Properties predicted by machine learning for known or invented materials (not calculations):

compound  symmetry  method  remark  maximum zone-center phonon frequency (no LO-TO splitting) [cm^-1]
orthorhombic NiYF5·2H2O  Imma  ML-DFT-r2SCAN  without LO-TO splitting  3745
monoclinic Ca7CuPt2O12  C2  ML-DFT-r2SCAN  without LO-TO splitting  629
monoclinic Na2ThNpN4  P2/m  ML-DFT-r2SCAN  without LO-TO splitting  615
cubic RuB  F-43m  ML-HSE06+D3  without LO-TO splitting  647
triclinic Ho4Zr3O12  P-1  ML-DFT-r2SCAN  without LO-TO splitting  715
orthorhombic K2Mn3Se4  Ibam  ML-r²SCAN+rVV10  without LO-TO splitting  257
tetragonal Zr5In4  P4_12_12  ML-DFT-r2SCAN  without LO-TO splitting  221
rhombohedral K3Y3PaS8  R-3m  ML-r²SCAN+rVV10  without LO-TO splitting  296
rhombohedral VCu4Ni2O9  R-3m  ML-DFT-HSE06  without LO-TO splitting  774
cubic NbOsSb  F-43m  ML-DFT-r2SCAN  without LO-TO splitting  209
monoclinic V4CN  C2/m  ML-DFT-r2SCAN  without LO-TO splitting  728
rhombohedral SrMgCa(PO4)2  R32  ML-r²SCAN+U  without LO-TO splitting  1112